Surrogate-model predictions

Crystal  Symmetry  System  Theory  Result
diamond cubic Si  Fd-3m  Ba on Si's site next to interstitial Ni  ML-predicted HSE06 hybrid DFT  binding energy of the complex (isolated defects minus complex) for (Ba_Si-Ni_i)^{+2} from Ba_Si^{+2} + Ni_i^{0} 0.81 eV
4H-SiC  -  substitutional phosphorus impurity at the silicon site paired with a manganese interstitial (P_Si–Mn_i)  estimated HSE06 hybrid DFT  binding energy of the complex (isolated defects minus complex) for n-type limit, EF = Ec 0.74 eV
monoclinic ZnGaInO4  No. 10  substitutional rhenium impurity at the gallium site paired with a substitutional tin impurity at the indium site (Re_Ga–Sn_In), alloy in an ordered configuration  ML-HSE06 hybrid DFT  binding energy of the complex (isolated defects minus complex) for (Re_Ga-Sn_In)^{+2} from Re_Ga^{+1} + Sn_In^{+1} -0.33 eV
zincblende Si0.5Ge0.5  -  substitutional sulfur impurity at the germanium site paired with the germanium vacancy (S_Ge–V_Ge), alloy in an ordered configuration  ML-HSE06 hybrid DFT  binding energy of the complex (isolated defects minus complex) for neutral pair from neutral constituents 2.02 eV
CuAu-I ordered In0.5Ga0.5As  No. 115  fluorine interstitial paired with a manganese interstitial (F_i–Mn_i), alloy in an ordered configuration  ML-predicted HSE06 hybrid DFT  binding energy of the complex (isolated defects minus complex) for EF = Ev + Eg/2 0.87 eV
ZrSiO4  I41/amd  Br on O's site next to interstitial Mn  ML-predicted HSE06 hybrid DFT  binding energy of the complex (isolated defects minus complex) for (Br_O-Mn_i)^{+5} from Br_O^{+1} + Mn_i^{+4} -1.3 eV
fluorite CaF2  -  substitutional zinc impurity at the calcium site paired with a substitutional zinc impurity at the calcium site (Zn_Ca–Zn_Ca)  estimated HSE06 hybrid DFT  binding energy of the complex (isolated defects minus complex) for (Zn_Ca-Zn_Ca)^{0} from Zn_Ca^{0} + Zn_Ca^{0} 0.35 eV
w-AlN  -  substitutional arsenic impurity at the nitrogen site paired with a substitutional germanium impurity at the aluminum site (As_N–Ge_Al)  ML-HSE06 hybrid DFT  binding energy of the complex (isolated defects minus complex) for (As_N-Ge_Al)^{+3} from As_N^{+2} + Ge_Al^{+1} -0.84 eV
monoclinic HfO2  P21/c  interstitial Cu next to interstitial F  ML-estimated HSE06 hybrid DFT  binding energy of the complex (isolated defects minus complex) for (Cu_i-F_i)^{+2} from Cu_i^{+2} + F_i^{0} 0.57 eV
tetragonal rutile SnO2  -  substitutional calcium impurity at the tin site paired with a substitutional copper impurity at the tin site (Ca_Sn–Cu_Sn)  surrogate HSE06 hybrid DFT  binding energy of the complex (isolated defects minus complex) for (Ca_Sn-Cu_Sn)^{0} from Ca_Sn^{0} + Cu_Sn^{0} 1.5 eV
zincblende GaAs  No. 216  substitutional magnesium impurity at the gallium site paired with a substitutional titanium impurity at the gallium site (Mg_Ga–Ti_Ga)  ML-predicted HSE06 hybrid DFT  binding energy of the complex (isolated defects minus complex) for EF = Ev + Eg/2 0.34 eV
HfZrO4  Pc  Hf on O's site next to a vacancy of Zr, an ordered alloy  ML-predicted HSE06 hybrid DFT  binding energy of the complex (isolated defects minus complex) for (Hf_O-V_Zr)^{+2} from Hf_O^{+6} + V_Zr^{-4} 6.19 eV